Estimates, from a fitted model

Columns: ML-estimated band gap energy [electron volts]; ML-estimated ΔH_f [eV/atom]
K4Ag9P4S12, 2.65, -0.54
SnAlLiF6, 5.89, -3.17
YLaBa3Se6, 2.20, -2.25
BiYBr4O, 2.73, -1.78
Bi9Ag3Cs4Se17, 0.57, -0.52
CsMgZnF6, 4.74, -3.02
Li2Sn0.4Ti0.6O6H6, 4.52, -1.63
Ti2K3I9, 1.41, -1.27
GaCr2RbSe8, 1.20, -0.66
KEuS1.25Se0.75, 1.60, -1.88
In0.62Ga0.38AgSe2, 1.46, -0.48
Sr0.05Ba0.95Se, 3.47, -2.33
Ge0.8Sn0.2S, 1.45, -0.39
Sb0.85Nb0.15O2, 3.17, -1.74
Bi2Te2Se0.8S0.2, 0.28, -0.21
Sr3Si2S5F4, 4.06, -2.62
SiHgN2, 2.58, -0.42
Hg3InSe4Cl, 1.84, -0.48
Hg6Te4As3Br13, 2.53, -0.46
Cd0.05Mg0.95O, 6.64, -3.01
Mn2ZrRb2F10, 5.87, -3.37
Mn0.96Be0.04AlGaSe4 [No. 82], 2.92, -0.90
Cd0.2Ga0.74Sb0.8Te0.26, 0.72, -0.25
Bi1.8In0.2Se3, 0.61, -0.34
Hg16Cr2Te12Se7, 0.49, -0.22
Sr0.9Hg0.1Te, 2.68, -1.76
Cs3Sb1.41Bi0.59Cl9, 2.81, -1.59
SbSe2, 1.16, -0.21
Rb0.96K0.04Cl, 8.23, -2.25
Ge0.8Sn0.2Sc2Te4, 0.51, -1.02
Al0.03CuGa0.97Te2 [No. 122], 1.30, -0.36
Tl2Sn0.9Ge0.1As2Se6, 1.14, -0.30